These calculated values have been blurred a little, so none is exact

We ran approximate HSE06 hybrid DFT on the Nb–vacancy complex (NbHf–VO) in baddeleyite-type HfO2 and found that its charge-state transition level (2-/3-) referenced to the VBM is 5.38 eV.